Properties predicted by machine learning for possibly hypothetical materials (not simulated directly):

At the ML-r²SCAN and r²SCAN+rVV10 level, Be1 Cl4 Ra1 in Pnna shows an optical permittivity ε_opt of 2.87.

At the ML-r²SCAN+rVV10 with HSE06 band edges level, the Ir(001)–Hf-terminated SrHfO3(010) (orthorhombic perovskite type) interface shows an electron Schottky barrier of 3.06 eV.

At the ML-r2SCAN level, B2 Fe5 Ga1 Ti2 in P4/mbm shows a r2SCAN plasma frequency of 2.54 eV.

According to ML-PBEsol+U, Ca1 Mn1 S6 Zr2 in C2/c has a static k value of 22.2.

According to ML-r²SCAN+U, Cr1 F2 H2 in C2/m has a me* of 8.3 m_e.

According to ML-r²SCAN+rVV10, S1 Se3 V2 in P-6m2 has an estimated band-gap energy of 0.00 eV.

According to ML-HSE06, Te(Ba) in Ba2 O9 Te1 V2 in P-1 (remark: further charges may be stable) has an acceptor level (0/−1) above Ev of 3.28 eV.

At the ML-r²SCAN with HSE06's shift level, non-crystalline B35.27Nb2.71Ti0.78O61.24 (remark: a learned potential made the glass; this method failed a lab check) shows an estimated optical band gap (Tauc) of 5.16 eV.

According to ML-HSE06, Tb2O2Te in P-3m1 (remark: 4f levels left out) has an estimated band-gap energy of 1.40 eV.

According to ML-r2SCAN, a Bi3 C7 K1(11-20) slab in P6/m has a surface energy per unit area of 0.48 J/m^2.

At the ML-r²SCAN+rVV10 level, Cs2 Mn1 Se2 in Pccm shows a me* of 0.44 m_e.

According to ML-HSE06, B3 Cd4 Lu1 O10 in Cm has an estimated band-gap energy of 3.59 eV.